At the ML-G0W0 with spin-orbit coupling level, CrNi8W3O20 [C2/c] shows an estimated E_gap of 1.93 eV. According to ML-DD-RSH-CAM with spin-orbit coupling, SrGaF5 [C2/c, monoclinic] has an estimated E_gap of 11.26 eV. At the ML-HSE06 level, Nb22In3Te3Pd2 [P21/m] shows an estimated E_gap of 0.00 eV. According to ML-HSE06, Ca2Co2Bi [P4/mbm] has an estimated E_gap of 0.00 eV.